Estimates, from a fitted model

Table. ML-estimated longitudinal sound velocity [mm/μs].
CaSbO: 4.42
ZnCa2Sb2 (space group P6_3/mmc, no. 194): 4.08
SrLi2Sb2Pb2O9: 4.68
Mn2.5Fe0.5Si0.8P0.2: 6.0
PtHo3: 3.03
Cu3C: 5.3
Zn0.74Fe0.18Mg0.0792Mn0.0008Ga1.99O4: 7.0
Zr2AlKO6: 7.7
Te2CSe: 2.41
Ni5Si3 (space group I4/mcm, no. 140): 6.4
BaZn(CO3)2: 5.0
Cu2.96Ag0.04BiSe4: 3.54
Ba0.42Ni4Sb7.18Sn4.82: 4.27
Fe2TiZnSb2 (space group F-43m, no. 216): 4.82
Sr3Cr2Si3O12 (space group Ia-3d, no. 230): 7.5
CdK2Ge3Se8: 2.80
Zr3SiC2: 7.5
Ba2Ca2Ag5C2N7: 4.15
Ca3PrCo8P8: 6.1
Sm2GeO5: 5.1
Be0.04Pd0.96F2: 4.72
Mn5Si0.12P0.88B2: 7.0
Cd2Sm2GeH2O8: 5.1
Ba5Al1.9Ni0.1Ge7: 3.73